Neural-network predictions for materials that may not exist

1. orthorhombic Tl₅AcTeSe₃ (Fdd2, no. 43), temperature: 300: ML-r2SCAN+rVV10 average LTC at 300 K excluding isotope scattering, from r2SCAN Boltzmann transport calculations 0.4 W/(m K)